Estimates, from a fitted model

For each compound: ML-estimated formation enthalpy [eV/atom]; ML-estimated Debye temperature [kelvin]; ML-estimated thermal conductivity [W/(m K)]; ML-estimated Hill shear modulus [GPa]; ML-estimated bulk modulus [GPa]
Li5SbRh2O8: -1.78, 490, 3.1, 58, 110
Co23Ti6: -0.23, 410, 23, 71, 190
hexagonal Al3Re7 (P63mc): -0.25, 380, 26, 130, 280
Si5Ga3: 0.00, 420, 17, 47, 77
Ag9LiSe5: -0.24, 150, 0.26, 13, 56
ScClO: -3.34, 360, 8, 28, 43
Tl3Mn6Na4Br9Cl16: -1.37, 150, 0.63, 7.8, 18
NaCs2PrCl6: -2.49, 180, 0.66, 11, 20
LaNaCs2F6: -3.59, 240, 1.0, 17, 33
ZnCuCl4: -1.10, 190, 1.4, 9, 19
Nb3Li4RbO10: -2.67, 420, 1.4, 41, 66
Co0.48Cu0.52O: -1.11, 480, 14, 70, 190
Si5Ni6: -0.48, 490, 20, 80, 180
monoclinic NBr3 (C2/m): 0.19, 120, 1.4, 5.1, 8
Fe2S3: -0.54, 380, 5.1, 38, 62
HfBr2.976F0.124 (P63/mcm): -1.61, 130, 1.9, 10, 18